Estimates only: a machine-learned model predicted what each named method would give, and no value below is a calculation or measurement. Some random noise has been added.

When magnesium on the Si sublattice at the boundary between Si (001) and a film of La5Si3 (relaxed from COD 1531377) (remark: an idealized interface) is treated with ML-DFT-r2SCAN, the interface segregation energy (lowest-energy interface site minus semiconductor bulk site) is -2.22 eV.
The ML-DFT-r2SCAN data give the dopant segregation energy (best interface site relative to the semiconductor interior, negative if the interface is preferred) for a substitutional tellurium atom at the interface that SiGe (001) forms with a-Dy2O3 (remark: an idealized interface; a learned potential made the glass) as -1.78 eV.
Method: ML-DFT-r2SCAN; property: segregation energy (dopant energy at the best interface site minus that inside the semiconductor); structure: an interstitial tungsten atom at the Ru/Ge (001) interface (remark: an idealized interface); value: -3.30 eV.
Estimated segregation energy for Yb3Si5 (AlB2 type with ordered vacancies) on Ge (001) with a single phosphorus atom replacing Ge at the interface (remark: an idealized interface) (ML-DFT-r2SCAN): -0.9 eV.
With ML-DFT-r2SCAN, the segregation energy for substitutional magnesium at the Ge (111) face beneath a layer of YRh5 (relaxed from COD 1523668) (remark: an idealized interface) is about -1.6 eV.
This section concerns silicon occupying one Ge site located at the Ge (110)/ErSi boundary (remark: an idealized interface), whose segregation energy per atom (most stable interface position minus a position inside the semiconductor) in ML-DFT-r2SCAN is about 0.01 eV.
For the tellurium-on-Ge substitution at the interface of Ge (001) with an overlayer of V (bcc) (remark: an idealized interface), the segregation energy (negative when the best interface site is more stable than a site inside the semiconductor) at the ML-DFT-r2SCAN level of theory is about -2.66 eV.
The ML-DFT-r2SCAN result for the dopant segregation energy (best interface site relative to the semiconductor interior, negative if the interface is preferred) of the Pt3Si/Ge (001) interface with the B_i defect (remark: an idealized interface) is about -3.8 eV.
With the ML-DFT-r2SCAN functional, the bulk-to-interface transfer energy (dopant energy at the best interface site minus that in the semiconductor) for gallium on the Si sublattice at the interface that Si3Ge (001) forms with a-HfO2 (remark: an idealized interface; a learned potential made the glass) works out to -0.19 eV.
For substitutional tellurium on the Ge site sitting between the Hf3Ge2 (U3Si2 type) film and the Ge (110) surface (remark: an idealized interface), ML-DFT-r2SCAN gives the segregation energy per dopant atom as about -2.44 eV.
For the best-site segregation energy (interface minus semiconductor interior) of an extra titanium atom between lattice sites at the plane of contact between La and Ge (001) (remark: an idealized interface), ML-DFT-r2SCAN yields -2.8 eV.
ML-DFT-r2SCAN predicts the bulk-to-interface segregation energy for the iron interstitial at the Ti2Pd3/Si (001) interface (remark: an idealized interface) to be about -2.2 eV.
Question: For a substitutional nitrogen atom located at the Si (110)/TaGe2 boundary (remark: an idealized interface), what is the interface segregation energy (lowest-energy interface site minus semiconductor bulk site) in ML-DFT-r2SCAN? Answer: -3.06 eV.
Q: What is the ML-DFT-r2SCAN segregation energy per dopant atom for the Pt_i defect at the interface of Ti5Si3 on Ge (001) (remark: an idealized interface)? A: -2.66 eV.
